Formula; Functional; Remark; Electron barrier from the first layer into the second [eV]
interface of In0.3125Ga0.6875As0.3125Sb0.6875 with In0.375Ga0.625As grown on InAs(001); ML-HSE06 with spin–orbit coupling; this method failed a lab check; -0.4